# Machine-learning estimates for real and hypothetical materials (not simulated directly)

ML-r2SCAN+rVV10 gives an AgMg(110)/LaPO4(010) stack (remark: this method failed a lab check) a work of interfacial separation per unit area of 0.6 J m⁻².
ML-r2SCAN+rVV10 gives a Sb(0001)/LaScO3(010) stack (remark: this method failed a lab check) a work of interfacial separation per unit area of 0.8 J m⁻².
ML-r2SCAN+rVV10 predicts that TiN(001) on C-ended Ti3AlC(111) (antiperovskite structure) (remark: this method failed a lab check) has a work of interfacial separation per unit area of 2.7 J m⁻².
ML-r2SCAN+rVV10 gives a Pb(001)/SrF2(111) stack (remark: this method failed a lab check) a work of interfacial separation per unit area of 0.3 J m⁻².
ML-r2SCAN+rVV10 gives a NiAl(110)/TaB(101) stack (remark: this method failed a lab check) a work of interfacial separation per unit area of 3.6 J m⁻².
ML-r2SCAN+rVV10 predicts that a Ru(0001)/Mo-terminated MoB2(0001) stack (remark: this method failed a lab check) has a work of interfacial separation per unit area of 5.7 J m⁻².
ML-r2SCAN+rVV10 gives an AgMg(110)/Al-terminated V2AlC(0001) stack (remark: this method failed a lab check) a work of interfacial separation per unit area of 2.2 J m⁻².
ML-r2SCAN+rVV10 gives a Co(0001)/YTaO4(010) stack (remark: this method failed a lab check) a work of interfacial separation per unit area of 0.8 J m⁻².
ML-r2SCAN+rVV10 predicts that Cu(111) on LiGaO2(100) (β-NaFeO2 structure) (remark: this method failed a lab check) has a work of interfacial separation per unit area of 1.6 J m⁻².
ML-r2SCAN+rVV10 predicts that Pd(001) on W2C(101) (ζ-Fe2N structure) (remark: this method failed a lab check) has a work of interfacial separation per unit area of 4.3 J m⁻².
ML-r2SCAN+rVV10 gives Ag(001) on YAlO3(010) (orthorhombic perovskite structure) (remark: this method failed a lab check) a work of interfacial separation per unit area of 1.4 J m⁻².
ML-r2SCAN+rVV10 gives a V(110)/CeO2(110) stack (remark: this method failed a lab check) a work of interfacial separation per unit area of 3.2 J m⁻².
ML-r2SCAN+rVV10 predicts that a Cd(0001)/ThO2(110) stack (remark: this method failed a lab check) has a work of interfacial separation per unit area of 0.8 J m⁻².
ML-r2SCAN+rVV10 gives an In(101)/α-silicon nitride-type Si3N4(0001) stack (remark: this method failed a lab check) a work of interfacial separation per unit area of 1.0 J m⁻².
ML-r2SCAN+rVV10 gives Zn(0001) on TiO2(100) (rutile structure) (remark: this method failed a lab check) a work of interfacial separation per unit area of 0.5 J m⁻².
ML-r2SCAN+rVV10 gives Sc(0001) on TaB(101) (CrB structure) (remark: this method failed a lab check) a work of interfacial separation per unit area of 4.0 J m⁻².
ML-r2SCAN+rVV10 gives a Rh(001)/Ta-terminated TaB2(0001) stack (remark: this method failed a lab check) a work of interfacial separation per unit area of 6.5 J m⁻².
ML-r2SCAN+rVV10 gives a CuAu(101)/ε-TaN-type TaN(10−11) stack (remark: this method failed a lab check) a work of interfacial separation per unit area of 2.5 J m⁻².
ML-r2SCAN+rVV10 predicts that a Sn(100)/NaTaO3(001) stack (remark: this method failed a lab check) has a work of interfacial separation per unit area of 0.5 J m⁻².
ML-r2SCAN+rVV10 predicts that a Cu(111)/B-terminated ReB2(0001) stack (remark: this method failed a lab check) has a work of interfacial separation per unit area of 2.7 J m⁻².
ML-r2SCAN+rVV10 predicts that an Al(001)/N-terminated Ta2N(11−21) stack (remark: this method failed a lab check) has a work of interfacial separation per unit area of 2.2 J m⁻².
ML-r2SCAN+rVV10 predicts that a Ti(0001)/MgSiN2(100) stack (remark: this method failed a lab check) has a work of interfacial separation per unit area of 3.4 J m⁻².
ML-r2SCAN+rVV10 predicts that a Pt(111)/Ta2Si(101) stack (remark: this method failed a lab check) has a work of interfacial separation per unit area of 5.3 J m⁻².
ML-r2SCAN+rVV10 predicts that a Nb(110)/MgAl2O4(001) stack (remark: this method failed a lab check) has a work of interfacial separation per unit area of 1.0 J m⁻².
ML-r2SCAN+rVV10 predicts that a Na(110)/ZrC(110) stack (remark: this method failed a lab check) has a work of interfacial separation per unit area of 1.5 J m⁻².
ML-r2SCAN+rVV10 gives a Ga(010)/CoSi2(110) stack (remark: this method failed a lab check) a work of interfacial separation per unit area of 2.5 J m⁻².
ML-r2SCAN+rVV10 predicts that a NiAl(110)/CeO2(111) stack (remark: this method failed a lab check) has a work of interfacial separation per unit area of 1.5 J m⁻².
ML-r2SCAN+rVV10 predicts that a Sb(0001)/GaPO4(01−12) stack (remark: this method failed a lab check) has a work of interfacial separation per unit area of 0.3 J m⁻².
ML-r2SCAN+rVV10 predicts that a Zn(0001)/MgTiO3(10−14) stack (remark: this method failed a lab check) has a work of interfacial separation per unit area of 0.6 J m⁻².
ML-r2SCAN+rVV10 predicts that a Cd(0001)/W5Si3(101) stack (remark: this method failed a lab check) has a work of interfacial separation per unit area of 2.0 J m⁻².
ML-r2SCAN+rVV10 predicts that a Ni(111)/B-terminated VB2(0001) stack (remark: this method failed a lab check) has a work of interfacial separation per unit area of 4.6 J m⁻².